Estimates, from a fitted model

# ML-estimated band gap [eV]; ML-estimated Young's modulus [gigapascals]
PtPd₂Rb₄I₁₆ is 1.01, 14.1
Cu₂SnP₂S₆ is 2.02, 44.9
VNaRb₂O₄ is 3.90, 41.5
ZnSc₂S₁.₇Se₂.₃ is 1.61, 78
GeS₀.₂Te₀.₈ [#187] is 0.69, 51
Sb2SnCd is 0.09, 48.3
Gd2SiBr2 is 0.46, 45.2
Cs₂AgSb₀.₇₅Au₀.₂₅Br₆ is 1.88, 22.0
MnLaSbS is 0.66, 66
KAu3Se2 [P-3m1] is 1.79, 18.4
CsCu(TaS4)2 is 1.33, 40.2
HgBa₂S₃ is 2.43, 55
K0.2Rb0.8CeS2 is 2.54, 55
LuAs2Se4Br is 1.42, 40.5
Bi₀.₈₇Sb₁.₁₃Te₃ is 0.16, 49.3
CdCs₂B₉Se₉ is 2.52, 30.1
Zn0.43Hg0.57Te is 0.55, 46.9
K3NaGe3Se8 is 2.29, 24.1
LaGa3Cu2Cl2O7 is 2.37, 101
SnGa₀.₇₅Al₀.₂₅BO₄ [#62] is 3.50, 120
Y₂Hf₀.₈Ge₁.₂O₇ is 5.37, 217
Tl₃TaSe₀.₀₅S₃.₉₅ is 2.19, 18.7
CuSmMgS₃ is 2.28, 91
Ta₂SrP₂O₁₁ [#166] is 4.00, 131
Na₃NbS₃.₇₅Se₀.₂₅ is 2.75, 30.0
Be₂BaP₂ [#164] is 1.23, 119
HoFe₀.₆Cr₀.₄O₃ is 1.89, 224
KCrSeS is 1.61, 80
In₄MgAs₄S is 0.87, 63
IOY is 4.64, 57
TlSe₃F is 1.79, 24.0
GdAgTe₂ is 1.10, 53